Formula	Symmetry	Method	R(650 nm) [%]
Se4AlGeTe2	P4332	ML-r2SCAN+rVV10	27.4